Surrogate-model predictions for possibly hypothetical materials:

compound  space group  functional  conduction spin splitting [meV]
C16H14Bi2O4Be  P-1  ML-r²SCAN with spin–orbit coupling  0.0
C12H32Au2Cl8N2O6  P-1  ML-r²SCAN with spin–orbit coupling  0.0
Li2SnBr6  P4/mnc  ML-r²SCAN with spin–orbit coupling  0.0
Mg4Be3HgGe8As16  I-4  ML-r²SCAN with spin–orbit coupling  0.1
K3Na2Tl4AgCl12  I-4  ML-r²SCAN with spin–orbit coupling  28.9
Sr6Y3Cr2Sb3O21  P1  ML-r²SCAN with spin–orbit coupling  0.1
Zn2PdBr6  C2/m  ML-r²SCAN with spin–orbit coupling  0.0
C11H9Br2NO5  P-1  ML-r²SCAN with spin–orbit coupling  0.0
C6H6ClN5  P21  ML-r²SCAN with spin–orbit coupling  0.0
Ba2CaWS6  C2/m  ML-r²SCAN with spin–orbit coupling  0.0
Pb2C8Br7ClO4  C2/c  ML-r²SCAN with spin–orbit coupling  0.0
ordered Rb0.75K0.25Br  R-3m  ML-r²SCAN with spin–orbit coupling  0.0
CsAuCl4  Immm  ML-r²SCAN with spin–orbit coupling  0.0
Cs5OBrCl2  Pnn2  ML-r²SCAN with spin–orbit coupling  0.0
Na2In2SeO3  C2  ML-r²SCAN with spin–orbit coupling  0.0
TiO(SeO3)  C2/c  ML-r²SCAN with spin–orbit coupling  0.0